# Predictions of a model fitted to DFT for known or invented materials

With ML-r2SCAN+rVV10, we obtain for Sr2In2P3 in C2/m a shear modulus μ of 32.1 GPa.